Machine-learning estimates for materials that may not exist:

Q: What does ML-DFT (r2SCAN) give for Na2SbInS4 (P2/m)?
A: The CBM effective mass is 0.37 m_0.

Q: What does ML-r2SCAN+rVV10, without spin-orbit coupling, over all directions give for CsInThCl6 (P-31c)?
A: The CBM effective mass is 21.9 m_0.

Q: What does ML-DFT (r2SCAN) give for InGeF7 (P21)?
A: The CBM effective mass is 0.50 m_0.

Q: What does ML-r2SCAN+rVV10 give for Li4CaSn2HgSe8 (Pc)?
A: The CBM effective mass is 0.36 m_0.

Q: What does ML-r2SCAN+U give for PbFeSn2F8 (P-1)?
A: The CBM effective mass is 0.83 m_0.

Task: estimate the ML-DFT (r2SCAN) result for Ba2AgCuS2F2 (P-4m2).
Answer: CBM effective mass 0.41 m_0

Task: estimate the ML-DFT (r2SCAN) result for TaNiBi (F-43m).
Answer: CBM effective mass 0.50 m_0

Task: estimate the ML-HSE06 with spin-orbit coupling where it matters, over all directions result for Ge2PbSe2S (Fm-3m).
Answer: CBM effective mass 0.162 m_0

Task: estimate the ML-r2SCAN+rVV10 result for Rb2NaYBr6 (P21/c).
Answer: CBM effective mass 5.4 m_0

Q: What does ML-DFT (r2SCAN) give for K3Pu(IrO3)2 (C2/m)?
A: The CBM effective mass is 15.3 m_0.

Task: estimate the ML-r2SCAN+rVV10 result for Mg2ScCu3Sn3Se9 (P31c).
Answer: CBM effective mass 0.57 m_0

Q: What does ML-r2SCAN+rVV10 give for ZnGaAs3 (Pnn2)?
A: The CBM effective mass is 0.200 m_0.

Q: What does ML-r2SCAN+rVV10 give for Hg3ThS2Cl6 (P21/c)?
A: The CBM effective mass is 0.96 m_0.

Task: estimate the ML-DFT (r2SCAN) result for NaGa5As4Se5 (Pmm2).
Answer: CBM effective mass 0.225 m_0

Task: estimate the ML-r2SCAN+rVV10 result for Cs2BaThS4 (P2/m).
Answer: CBM effective mass 0.67 m_0

Task: estimate the ML-DFT (r2SCAN) result for Rb2CaCd2O4 (P-6).
Answer: CBM effective mass 0.39 m_0

Task: estimate the ML-r2SCAN+rVV10 result for C12B24CuN10O8 (P21).
Answer: CBM effective mass 3.8 m_0

Q: What does ML-r2SCAN+rVV10 give for K2CdBr2Cl2 (Ama2)?
A: The CBM effective mass is 0.50 m_0.

Task: estimate the ML-r2SCAN+rVV10 result for SrDy2S2I4Cl2 (P21/c).
Answer: CBM effective mass 3.6 m_0

Q: What does ML-r2SCAN+rVV10 give for Cs4BiSbBrCl9 (C2)?
A: The CBM effective mass is 0.80 m_0.

Task: estimate the ML-DFT (r2SCAN) result for Sr2ScGaO5 (P212121).
Answer: CBM effective mass 0.51 m_0

Q: What does ML-r2SCAN+U give for Zn2YMoO6 (C2/m)?
A: The CBM effective mass is 2.44 m_0.

Task: estimate the ML-DFT (r2SCAN) result for KSr3SbO6 (C2/c).
Answer: CBM effective mass 0.43 m_0

Task: estimate the ML-r2SCAN+rVV10 result for Ba5O4(OH)2 (P-3m1).
Answer: CBM effective mass 0.87 m_0

Task: estimate the ML-DFT (r2SCAN) result for CaMgSnGeS6 (C2/c).
Answer: CBM effective mass 0.65 m_0

Task: estimate the ML-DFT (r2SCAN) result for BaMnPtO3 (P1).
Answer: CBM effective mass 2.02 m_0

Q: What does ML-DFT (r2SCAN) give for Tm2SiO4 (P21/m)?
A: The CBM effective mass is 0.98 m_0.

Task: estimate the ML-r2SCAN+rVV10 result for YAl8InTe14 (I41).
Answer: CBM effective mass 0.96 m_0

Q: What does ML-r2SCAN+rVV10 give for Sr7PbO8 (Fm-3m)?
A: The CBM effective mass is 0.75 m_0.

Task: estimate the ML-r2SCAN+U+rVV10 result for Fe3S2Cl5 (Imm2).
Answer: CBM effective mass 10.5 m_0

Task: estimate the ML-DFT (r2SCAN) result for YDy3S6 (P21/m).
Answer: CBM effective mass 0.69 m_0

Q: What does ML-r2SCAN+rVV10 give for (PH4)2S5 (P21/c)?
A: The CBM effective mass is 1.73 m_0.